Estimates for ideal, clean interfaces

Compound  Theory  Remark  Result
Fm-3m Au(100) on I4/mmm WSi2(101)  ML-r2SCAN+rVV10  -  separation work 2.8 J/m^2
Cu₆Sn₅ (001)/Pt₃Ge (211) interface  ML-r2SCAN+rVV10  -  separation work 2.7 J/m^2
SrHCl (001)/AgGaS₂ (101) interface  ML-r2SCAN+rVV10  -  separation work 0.3 J/m^2
As (0001)/Hf₅Ge₃ (0001) interface  ML-r2SCAN+rVV10  -  separation work 2.6 J/m^2
Sc (0001)/NiSi (111)  ML-r2SCAN+rVV10  this method has passed no lab check, and failed one on pairs that react  ideal work of separation (W_sep) 4 J/m^2
Pmmn RuB2(001) on Pnma Ru2Si(001)  ML-r2SCAN+rVV10  -  separation work 4.3 J/m^2
TaSe₃ (102̄)/MnPd (110) interface  ML-r2SCAN+rVV10  -  separation work 1.4 J/m^2
CaTiO₃ (010)/cubic C (100) interface  ML-r2SCAN+rVV10  -  separation work 3.1 J/m^2
GaS (0001)/B₆P (101̄1) interface  ML-r2SCAN+rVV10  -  separation work 1 J/m^2
Cu₃Au (100)/B₆As (101̄1) interface  ML-r2SCAN+rVV10  this method failed a lab check: work of separation  separation work 3.2 J/m^2
Fm-3m HfO2(110) on F-43m BeS(110)  ML-r2SCAN+rVV10  -  separation work 2.3 J/m^2
Ba₄Sb₂O (101)/Rb₂S (111) interface  ML-r2SCAN+rVV10  -  separation work 0.5 J/m^2